Q: What does ML-r2SCAN+rVV10 give for 1L PdSe<sub>2</sub> in contact with Pd (110)?
A: The work of separation without relaxation is 1.90 J m⁻².

Task: estimate the ML-r2SCAN+rVV10 result for 1L MoS<sub>2</sub> in contact with ZrSiS.
Answer: work of separation without relaxation 0.30 J m⁻²

Task: estimate the ML-r2SCAN+rVV10 result for 1L α-In<sub>2</sub>Se<sub>3</sub> (octahedral In down) in contact with ZrN (100).
Answer: work of separation without relaxation 2.04 J m⁻²

Task: estimate the ML-r2SCAN+rVV10 result for 1L SnSe<sub>2</sub> in contact with Pt (110).
Answer: work of separation without relaxation 2.59 J m⁻²

Q: What does ML-r2SCAN+rVV10 give for 1L InSe in contact with Ni (100)?
A: The work of separation without relaxation is 1.88 J m⁻².

Q: What does ML-r2SCAN+rVV10 give for monolayer PtTe2 on AuAl2(111)?
A: The work of separation without relaxation is 0.92 J m⁻².

Task: estimate the ML-r2SCAN+rVV10 result for 1L Bi<sub>2</sub>Te<sub>3</sub> in contact with Mo (100).
Answer: work of separation without relaxation 3.90 J m⁻²

Task: estimate the ML-r2SCAN+rVV10 result for 1L MoSe<sub>2</sub> in contact with Cd (0001).
Answer: work of separation without relaxation 0.47 J m⁻²